Estimated by a model fitted to DFT

formula  functional  remark  W_sep [J/m^2]
film of Fd-3m YPt2(110) on F-43m ScAuSn(110)  ML-estimated r2SCAN+rVV10  this method failed a lab check: work of separation  2.5
P4/mmm BaNb7O9(001) on Fm-3m CaTe(100)  ML-estimated r2SCAN+rVV10  this method failed a lab check: work of separation  0.6
Ir(111) on top of TiSi2(010) (C54 structure)  ML-estimated r2SCAN+rVV10  this method has passed no lab check, and failed one on pairs that react  4.5
Fm-3m TbN(100) on C2/m AlNbO4(110)  ML-estimated r2SCAN+rVV10  -  1.5
film of Fd-3m TiW(100) [bcc (100)] on R-3m NaYS2(10-14)  ML-estimated r2SCAN+rVV10  this method failed a lab check: work of separation  1.2
film of Pnma Pt2Ge3(100) on P6_3/mmc Ti2AlN(10-10)  ML-estimated r2SCAN+rVV10  -  2.3
Mg(0001) on HfO2(110) (polar orthorhombic hafnia structure)  ML-estimated r2SCAN+rVV10  this method failed a lab check: a work of adhesion's change between two substrates  1.2
F-43m NdPdBi(110) on Pm-3m SrTiO3(110)  ML-estimated r2SCAN+rVV10  -  1.4
P-4m2 Si3Ge(112) [diamond structure (110)] on Cmce P(010)  ML-estimated r2SCAN+rVV10  -  0.6
film of Pnma Ru4Si3(010) on Fm-3m Cu(111)  ML-estimated r2SCAN+rVV10  -  3.5
Sn(100) on top of C(001) (diamond structure)  ML-estimated r2SCAN+rVV10  this method failed its lab check  1.9
film of Pnma TiSi(001) on R-3m KLaO2(0001)  ML-estimated r2SCAN+rVV10  this method failed a lab check: work of separation  0.6